# Output of a DFT surrogate for real and hypothetical materials (not calculations)

Within ML-r2SCAN with hybrid band edges, a-Zr₀.₈Sc₀.₂O₁.₉/InGaAs₂ (remark: a learned potential made the glass; this method failed a lab check) is found to have a conduction band discontinuity ΔEc (positive if higher in Zr₀.₈Sc₀.₂O₁.₉) of 2.41 eV.
Within ML-r2SCAN with hybrid band edges, a-La₀.₆B₀.₄O₁.₅/Ge (remark: a learned potential made the glass; this method failed a lab check) is found to have a conduction band discontinuity ΔEc (positive if higher in La₀.₆B₀.₄O₁.₅) of 3.30 eV.
Within ML-r2SCAN with hybrid band edges, a-Al₀.₈Ge₀.₂O₁.₆/1L MoSe₂ (remark: a learned potential made the glass; this method failed a lab check) is found to have a conduction band discontinuity ΔEc (positive if higher in Al₀.₈Ge₀.₂O₁.₆) of 1.17 eV.
amorphous Al0.7Nb0.3O1.8 on 3C-SiC was studied in ML-r2SCAN with hybrid band edges (remark: a learned potential made the glass; this method failed a lab check), where its conduction band discontinuity ΔEc (positive if higher in Al₀.₇Nb₀.₃O₁.₈) equals 1.44 eV.
a-Si₀.₆Hf₀.₄O₁.₄₅N₀.₃₆/GaN was studied in ML-r2SCAN with hybrid band edges (remark: a learned potential made the glass; this method failed a lab check), where its conduction band discontinuity ΔEc (positive if higher in Si₀.₆Hf₀.₄O₁.₄₅N₀.₃₆) equals 2.65 eV.
Within ML-r2SCAN with hybrid band edges, amorphous B2Sr2O5 on monolayer MoS2 (remark: a learned potential made the glass; this method failed a lab check) is found to have a conduction band discontinuity ΔEc (positive if higher in B₂Sr₂O₅) of 3.71 eV.
a-SiO₁.₂₂N₀.₅₂/3C-SiC was studied in ML-r2SCAN with hybrid band edges (remark: a learned potential made the glass; this method failed a lab check), where its conduction band discontinuity ΔEc (positive if higher in Si₁O₁.₂₂N₀.₅₂) equals 3.42 eV.
a-Hf₀.₈Nb₀.₂Po₂.₁/InAs was studied in ML-r2SCAN with hybrid band edges (remark: a learned potential made the glass; this method failed a lab check), where its conduction band discontinuity ΔEc (positive if higher in Hf₀.₈Nb₀.₂Po₂.₁) equals 2.08 eV.
amorphous Hf0.9La0.1O1.67N0.19 on GaN was studied in ML-r2SCAN with hybrid band edges (remark: a learned potential made the glass; this method failed a lab check), where its conduction band discontinuity ΔEc (positive if higher in Hf₀.₉La₀.₁O₁.₆₇N₀.₁₉) equals 1.63 eV.
a-P₂O₅/InP was studied in ML-r2SCAN with hybrid band edges (remark: a learned potential made the glass; this method failed a lab check), where its conduction band discontinuity ΔEc (positive if higher in P₂O₅) equals 4.77 eV.
Within ML-r2SCAN with hybrid band edges, a-Sc₀.₆Nd₀.₄O₁.₅/InP (remark: a learned potential made the glass; this method failed a lab check; 4f levels left out) is found to have a conduction band discontinuity ΔEc (positive if higher in Sc₀.₆Nd₀.₄O₁.₅) of 2.52 eV.
Within ML-r2SCAN with hybrid band edges, a-Ge₀.₅Nb₀.₅S₁.₃₇N₀.₅₉/4H-SiC (remark: a learned potential made the glass; this method failed a lab check) is found to have a conduction band discontinuity ΔEc (positive if higher in Ge₀.₅Nb₀.₅S₁.₃₇N₀.₅₉) of 0.27 eV.
Within ML-r2SCAN with hybrid band edges, a-SiO₀.₈N₀.₈/Si (remark: a learned potential made the glass; this method failed a lab check) is found to have a conduction band discontinuity ΔEc (positive if higher in Si₁O₀.₈N₀.₈) of 2.35 eV.
Within ML-r2SCAN with hybrid band edges, a-Sr₀.₆Ta₀.₄O₁.₆/GaAs (remark: a learned potential made the glass; this method failed a lab check) is found to have a conduction band discontinuity ΔEc (positive if higher in Sr₀.₆Ta₀.₄O₁.₆) of 1.87 eV.
amorphous Lu0.6Hf0.4O1.24N0.31 on monolayer MoTe2 was studied in ML-r2SCAN with hybrid band edges (remark: a learned potential made the glass; this method failed a lab check), where its conduction band discontinuity ΔEc (positive if higher in Lu₀.₆Hf₀.₄O₁.₂₄N₀.₃₁) equals 2.29 eV.
a-CaO/Si was studied in ML-r2SCAN with hybrid band edges (remark: a learned potential made the glass; this method failed a lab check), where its conduction band discontinuity ΔEc (positive if higher in CaO) equals 1.05 eV.